RhZn3Ga3 (R-3m); ML-r²SCAN, quasi-harmonic to first order; r²SCAN orientation-averaged coefficient of linear thermal expansion at 300 K: 15.8 ppm/°C
RuNiB2 (Pmmn); ML-r²SCAN, quasi-harmonic to first order; r²SCAN orientation-averaged coefficient of linear thermal expansion at 300 K: 7.1 ppm/°C